A fitted model's guesses for known or invented materials (not simulated directly).

With ML-r²SCAN, we obtain for Ta4V3Tm (space group P4/mmm, tetragonal) a bulk modulus of 133 GPa. Calculations on amorphous P0.59Ga0.18Sn0.15Zn0.08O2.125 with ML-r²SCAN+rVV10 (remark: a learned potential made the glass) yield a density of 3.51 g/cm³.